Estimates from a network trained on simulations for known or invented materials.

Mg2BeNbCo2Cu4 in R3 | ML-DFT-r2SCAN | predicted bandgap 0.00 eV
Al2CTe in I-42d | ML-DFT-r2SCAN | incompressibility 95 GPa
In0.25Ga0.75As/Si0.78125Ge0.21875 interface on a (110) In0.3125Ga0.6875As substrate | ML-HSE06 with spin–orbit coupling (remark: this method failed a lab check) | CBO (Si0.78125Ge0.21875 relative to In0.25Ga0.75As) -0.04 eV
Ba3(BO3)As in P63/mmc | ML-DFT-r2SCAN | electron band mass 0.95 m0
Fe5Ni4Au in P4/mmm | ML-DFT-r2SCAN | predicted bandgap 0.00 eV
amorphous Ta77Al14Ga9 oxide | ML-r²SCAN+rVV10 (remark: a learned potential made the glass) | energy of formation ΔEf -2.97 eV/atom
Lu(10-10) deposited on YVO4(110) | ML-r²SCAN+rVV10 with HSE06 band edges (remark: this method failed a lab check) | n-type Schottky barrier height 0.32 eV
Ba4AgAuO6 in Cmcm, N-on-O substitution | ML-r²SCAN with HSE06 band edges (remark: further charges may be stable) | (0/−) thermodynamic transition level above the valence band edge 1.51 eV
In3SiSe4S3 in C2/c | ML-r²SCAN+rVV10 | electron band mass 1.15 m0
RuAl(110)/BaWO4(001) (scheelite type) | ML-r²SCAN+rVV10 with HSE06 band edges | n-type Schottky barrier height 1.97 eV
a-Po69Ge3Si18As10 (at.%) | ML-DFT-HSE06 (remark: a learned potential made the glass) | predicted bandgap energy with band tails omitted 1.39 eV
NdRuSn in P-62m, (10-10) surface | ML-DFT-r2SCAN | vacuum work function 2.97 eV
BaCaCd4P4 in Cc, (0 1 0) face, from the bulk band edges | ML-DFT-r2SCAN | valence band maximum below the vacuum level 4.08 eV
Li2SnSiTe4 in I-42m | ML-r²SCANh | high-frequency dielectric constant 9.2
TaMnRuGe in F-43m | ML-DFT-r2SCAN | hole eff. mass 0.44 m0
Hf2RhSi2 in P4/mbm | ML-DFT-r2SCAN | shear modulus 111 GPa
B1 aluminum nitride, P-on-N substitution | an ML model of the study of a defect (r²SCAN, against HSE06's band edges, with one trapped carrier's self-interaction removed) (remark: further charges may be stable) | E_f(defect) at EF = (EV + EC)/2 for the most favorable chemical potentials 5.93 eV
DyMg2Cr3Se8 in R-3m | ML-DFT-r2SCAN (remark: 4f levels left out) | predicted bandgap 1.28 eV
Ca4Ta2O9 in P63/m, O vacancy | ML-DD-RSH-CAM (remark: further charges may be stable) | (+/0) thermodynamic transition level above the valence band edge 5.34 eV
MgGe2O5 in Pbam | ML-DD-RSH-CAM | predicted bandgap 6.53 eV
Pb3Ba–SiO2 interface | ML-DFT-r2SCAN (remark: a learned potential made the glass) | unrelaxed work of adhesion 1.03 J/m²
Zn11TcPt3Rh2 in I4/mmm, (1 1 0) face | ML-DFT-r2SCAN | vacuum work function 4.48 eV
amorphous Mg46P45B9 oxynitride with 6% N | ML-r²SCAN+rVV10 (remark: a learned potential made the glass) | Young's modulus of elasticity 79 GPa
amorphous Ga82Y18 oxynitride with 34% N | ML-DFT-r2SCAN (remark: a learned potential made the glass) | per-atom formation energy -1.91 eV/atom